Crystal & Space group & Method & Remark & Result \\
\hline
glassy Si–Ge–Zr–O (16 at.% Si, 11 at.% Ge, 6.3 at.% Zr and 66.7 at.% O) & - & ML-r2SCAN with HSE06's shift & a learned potential made the glass; this method failed a lab check & predicted Tauc gap 5.8 eV \\
TiTa$_{2}$In$_{2}$ & C2/m & ML-r²SCAN & - & predicted band gap 0.0 eV \\
glassy Ge–Ti–Sc–O (27.9 at.% Ge, 4 at.% Ti, 1.7 at.% Sc and 66.4 at.% O) & - & ML-r²SCAN & a learned potential made the glass & form. energy -2.3 eV/atom \\
glassy Si–Mg–Sc–O–N (28.1 at.% Si, 6.7 at.% Mg, 2.6 at.% Sc, 53.8 at.% O and 8.8 at.% N) & - & an ML model of a learned potential & - & density 2.6 g/cc \\
NaMn$_{3}$CrSe$_{5}$ & Cmc2$_{1}$ & ML-r²SCAN & - & r2SCAN electronic dielectric constant 7.2 \\
BaCa$_{2}$VFe$_{3}$O$_{10}$ & Pna2$_{1}$ & ML-r2SCAN+U & - & m$_{h}$ 2.2 m_0 \\
bilayer MnSb2F12 & - & ML-r2SCAN+rVV10 & this method failed a lab check & reversible work of separation per unit interface area 0.28 J m⁻² \\
glassy InGeAsTe (atomic ratio In:Ge:As:Te = 7:5:19:69) & - & ML-r2SCAN+rVV10 & a learned potential made the glass & energy of formation from the elements 0.0 eV/atom \\